Approximate values: calculated results with some random noise added.

Estimated ΔEc (ZrS2 relative to MoTe2) for ZrS2/MoTe2 bilayer (remark: unreliable, as it has next to no gap) (approximate r2SCAN+rVV10 with HSE06 band edges): -0.8 eV.
The approximate r2SCAN+rVV10 with HSE06 band edges number for the ΔEc (BiOCl relative to In2Se3-oct) of BiOCl on In2Se3-oct is about 0.69 eV.
Within the approximate r2SCAN+rVV10 with HSE06 band edges approximation, the ΔEc (PtS2 relative to InSe) for PtS2/InSe bilayer takes the value -0.23 eV.
Question: For BiOI/Mo0.5W0.5Se2 bilayer, what is the ΔEc (BiOI relative to Mo0.5W0.5Se2) in approximate r2SCAN+rVV10 with HSE06 band edges? Answer: -0.91 eV.
Note on MoTe2/GaS bilayer: ΔEc (MoTe2 relative to GaS) with approximate r2SCAN+rVV10 with HSE06 band edges is about -0.5 eV.
If you need the ΔEc (ZrS2 relative to PtSe2) for ZrS2/PtSe2 bilayer, approximate r2SCAN+rVV10 with HSE06 band edges gives about -0.89 eV.
At the approximate r2SCAN+rVV10 with HSE06 band edges level, the ΔEc (YOBr relative to CF) for YOBr/CF bilayer is about 1.91 eV.
For reference, the approximate r2SCAN+rVV10 with HSE06 band edges ΔEc (Mo0.25W0.75Te2 relative to HfSe2) for Mo0.25W0.75Te2/HfSe2 bilayer (remark: unreliable, as it has next to no gap) is about 1.03 eV.
The approximate r2SCAN+rVV10 with HSE06 band edges result for the ΔEc (Mo0.75W0.25S2 relative to WTeSe) of Mo0.75W0.25S2/WTeSe bilayer is 0.04 eV.
With exchange and correlation described by approximate r2SCAN+rVV10 with HSE06 band edges, the ΔEc (CF relative to SbI3) for CF/SbI3 bilayer is -0.2 eV.
The approximate r2SCAN+rVV10 with HSE06 band edges functional places the ΔEc (Mo0.75W0.25S2 relative to MoTe2) for Mo0.75W0.25S2/MoTe2 bilayer at -0.1 eV.
If approximate r2SCAN+rVV10 with HSE06 band edges is used for MoSeS/In2Se3-oct bilayer, the resulting ΔEc (MoSeS relative to In2Se3-oct) is 0.89 eV.
For the ΔEc (PbI2 relative to In2Se3-down) of PbI2 on In2Se3-down, approximate r2SCAN+rVV10 with HSE06 band edges yields about -0.3 eV.
What does approximate r2SCAN+rVV10 with HSE06 band edges give for the ΔEc (HfSSe relative to InSe) of HfSSe on InSe? about -0.71 eV.
